# A fitted model's guesses for materials that may not exist (not calculations)

[ML-r²SCAN] SrCa2Au3 intermetallic (R32, No. 155): bulk modulus B_0 = 46 GPa
[ML-r²SCAN] NbMo on amorphous HfSiO4 (remark: a learned potential made the glass; this method failed a lab check): EWF = 4.1 eV